ML-HSE06+SOC gives the In0.5Al0.5As0.5Sb0.5–CdSe0.3125S0.6875 heterointerface on CdS0.5Se0.5(110) (remark: this method failed a lab check) a hole barrier from the first layer into the second of 1.47 eV.
ML-HSE06+SOC gives the Al0.3125In0.6875P–Ga0.5625Al0.4375As heterointerface on GaAs(001) (remark: this method failed a lab check) a hole barrier from the first layer into the second of -0.32 eV.
ML-HSE06+SOC predicts that In0.3125Ga0.6875As/Al0.1875Ga0.8125As on AlAs(001) (remark: this method failed a lab check) has a hole barrier from the first layer into the second of 0.23 eV.
ML-HSE06+SOC gives the AlSb–In0.125Al0.875As0.1875Sb0.8125 heterointerface on In0.25Ga0.75As(001) (remark: this method failed a lab check) a hole barrier from the first layer into the second of 0.06 eV.
ML-HSE06+SOC predicts that the In0.25Al0.4375Ga0.3125As–MgTe0.125S0.875 heterointerface on GaAs(001) (remark: this method failed a lab check) has a hole barrier from the first layer into the second of 1.48 eV.
ML-HSE06+SOC gives the Ga0.5625Al0.4375As–In0.125Al0.875As0.4375P0.5625 heterointerface on GaAs(001) (remark: this method failed a lab check) a hole barrier from the first layer into the second of 0.47 eV.
ML-HSE06+SOC predicts that the Si0.625Ge0.25Sn0.125–Cd0.1875Mg0.8125S0.9375Te0.0625 heterointerface on Ge(001) (remark: this method failed a lab check) has a hole barrier from the first layer into the second of 1.90 eV.
ML-HSE06+SOC gives the InAs–In0.4375Al0.1875Ga0.375As0.5Sb0.5 heterointerface on InP(001) (remark: this method failed a lab check) a hole barrier from the first layer into the second of -0.32 eV.
ML-HSE06+SOC gives the Ge0.09375Si0.90625–Ge0.625Si0.375 heterointerface on GaAs(110) (remark: this method failed a lab check) a hole barrier from the first layer into the second of -0.29 eV.
ML-HSE06+SOC predicts that the Si0.1875Ge0.75Sn0.0625–Sn0.09375Ge0.90625 heterointerface on InP(110) (remark: this method failed a lab check) has a hole barrier from the first layer into the second of -0.09 eV.
ML-HSE06+SOC predicts that the ZnTe–CdTe heterointerface on CdTe(001) (remark: this method failed a lab check) has a hole barrier from the first layer into the second of 0.20 eV.
ML-HSE06+SOC gives the ZnO–Ga0.4375Al0.5625N heterointerface on In0.0625Al0.9375N(10−10) (remark: this method failed a lab check) a hole barrier from the first layer into the second of 0.57 eV.
ML-HSE06+SOC gives the ZnTe0.0625Se0.9375–Si heterointerface on GaAs(110) (remark: this method failed a lab check) a hole barrier from the first layer into the second of -0.76 eV.
ML-HSE06+SOC predicts that AlSb/InAs0.375P0.625 on In0.8125Al0.1875As(001) (remark: this method failed a lab check) has a hole barrier from the first layer into the second of 0.54 eV.
ML-HSE06+SOC gives the GaSb0.8125As0.1875–Al0.125Ga0.875As0.5625Sb0.4375 heterointerface on GaSb(001) (remark: this method failed a lab check) a hole barrier from the first layer into the second of 0.12 eV.
ML-HSE06+SOC gives the GaSb0.25As0.75–Zn0.75Mg0.25S0.5625Se0.4375 heterointerface on Si0.625Ge0.375(110) (remark: this method failed a lab check) a hole barrier from the first layer into the second of 2.00 eV.
ML-HSE06+SOC gives the Al0.875In0.125P–Ga0.75In0.25P heterointerface on GaAs(110) (remark: this method failed a lab check) a hole barrier from the first layer into the second of -0.45 eV.
ML-HSE06+SOC gives the Ga0.3125In0.6875As–AlAs0.3125P0.5Sb0.1875 heterointerface on GaAs(001) (remark: this method failed a lab check) a hole barrier from the first layer into the second of 0.61 eV.
ML-HSE06+SOC gives the In0.375Ga0.625As0.875Sb0.125–Al0.625Ga0.375As0.0625Sb0.9375 heterointerface on GaSb(001) (remark: this method failed a lab check) a hole barrier from the first layer into the second of 0.01 eV.
ML-HSE06+SOC predicts that the InP0.5625As0.4375–InP0.8125As0.1875 heterointerface on InP0.75Sb0.25(001) (remark: this method failed a lab check) has a hole barrier from the first layer into the second of 0.06 eV.
ML-HSE06+SOC gives In0.4375Al0.125Ga0.4375As/Cd0.9375Mg0.0625S0.875Te0.125 on InP(001) (remark: this method failed a lab check) a hole barrier from the first layer into the second of 0.91 eV.
ML-HSE06+SOC gives the In0.375Ga0.625As0.4375P0.5625–In0.75Al0.25As0.25P0.75 heterointerface on GaAs(001) (remark: this method failed a lab check) a hole barrier from the first layer into the second of 0.13 eV.
ML-HSE06+SOC predicts that the In0.3125Al0.6875As0.125Sb0.875–Ga0.9375In0.0625Sb heterointerface on GaSb(001) (remark: this method failed a lab check) has a hole barrier from the first layer into the second of -0.30 eV.
ML-HSE06+SOC gives the Al0.5625Ga0.4375As0.3125Sb0.6875–Ga0.75Al0.25Sb heterointerface on InAs(001) (remark: this method failed a lab check) a hole barrier from the first layer into the second of -0.25 eV.
ML-HSE06+SOC predicts that the Al0.5In0.5Sb–Ga0.25In0.75Sb heterointerface on Hg0.5Cd0.5Te(001) (remark: this method failed a lab check) has a hole barrier from the first layer into the second of -0.18 eV.
ML-HSE06+SOC gives InAs0.25P0.75/In0.5625Ga0.4375Sb on Al0.5625Ga0.4375Sb(001) (remark: this method failed a lab check) a hole barrier from the first layer into the second of -0.87 eV.
ML-HSE06+SOC predicts that the InSb0.125As0.875–In0.1875Al0.8125As0.625P0.375 heterointerface on GaAs(001) (remark: this method failed a lab check) has a hole barrier from the first layer into the second of 1.11 eV.
ML-HSE06+SOC gives the ZnSe–Si0.75Ge0.125Sn0.125 heterointerface on Ge0.9Sn0.1(001) (remark: this method failed a lab check) a hole barrier from the first layer into the second of -1.04 eV.
ML-HSE06+SOC gives In0.3125Ga0.6875As0.125Sb0.875/In0.5Ga0.5As0.25Sb0.75 on In0.475Al0.525As(001) (remark: this method failed a lab check) a hole barrier from the first layer into the second of 0.05 eV.
ML-HSE06+SOC predicts that the In0.875Al0.125P0.9375Sb0.0625–Ga0.8125In0.1875Sb heterointerface on Al0.0625Ga0.9375Sb(001) (remark: this method failed a lab check) has a hole barrier from the first layer into the second of -0.77 eV.
ML-HSE06+SOC predicts that the GaN–Al0.8125In0.1875N heterointerface on Al0.5625Ga0.4375N(0001) (remark: this method failed a lab check) has a hole barrier from the first layer into the second of 0.31 eV.
ML-HSE06+SOC predicts that In0.625Ga0.375Sb/In0.25Ga0.75Sb on InAs(001) (remark: this method failed a lab check) has a hole barrier from the first layer into the second of 0.11 eV.